{"formula": "a-Si₅₄C₃₀N₁₆ (density 2.716 g/cm³)", "xc": "ML-r²SCAN+rVV10", "remark": "a learned potential made the glass", "Young's modulus of elasticity [GPa]": 234}
{"formula": "a-S₅₅Se₄₅", "xc": "an ML model of a learned potential", "specific mass [g/cm3]": 2.97}
{"formula": "tetragonal ordered BeSe₀.₂Te₀.₈", "sg": "I-42m", "case": "temperature: 300", "xc": "ML-r²SCAN+rVV10", "mean κ_lat at 300 K with no phonon–isotope scattering (r2SCAN phonon BTE) [W m-1 K-1]": 67}
{"formula": "film of Sr₃Ru on Al₂O₃", "xc": "ML-r2SCAN meta-GGA", "remark": "a learned potential made the glass; this method failed a lab check", "Φm,eff [eV]": 3.25}
{"formula": "a-Si₀.₉₆Al₀.₀₄O₁.₅₉₁N₀.₂₅₉", "xc": "an ML model of a learned potential", "specific mass [g/cm3]": 2.36}
{"formula": "orthorhombic SnTi₂CaO₆", "sg": "Cmm2", "xc": "ML-r²SCAN0", "predicted VBM–CBM gap [eV]": 3.78}
{"formula": "NdCd (110)/Ag₂ZnSiS₄ (010) interface", "xc": "ML-r²SCAN+rVV10 with HSE06 band edges", "remark": "this method failed a lab check; 4f levels left out", "Schottky barrier Φn [eV]": 0.76}
{"formula": "a-Ga₂₆Ge₅Te₄₂P₂₇", "xc": "ML-r²SCAN with HSE06's shift", "remark": "a learned potential made the glass; this method failed a lab check", "predicted Tauc optical gap [eV]": 0.87}
{"formula": "rhombohedral NiBaO₂", "sg": "R-3m", "xc": "ML-HSE06, on the structure from r²SCAN+U", "ε∞": 4.10}
{"formula": "GaSb–GaAs₀.₃₁₂₅Sb₀.₆₈₇₅ heterointerface grown on AlSb(110)", "xc": "ML-HSE06 + spin-orbit coupling", "remark": "this method failed a lab check", "barrier height for electrons going from GaSb to GaAs₀.₃₁₂₅Sb₀.₆₈₇₅ [eV]": -0.46}
{"formula": "CaAu3Al7", "sg": "R-3c", "xc": "ML-r2SCAN meta-GGA", "plasma energy [eV]": 3.72}
{"formula": "CuTa8N4S8", "sg": "P2/m", "xc": "ML-r2SCAN meta-GGA", "K0 [GPa]": 104}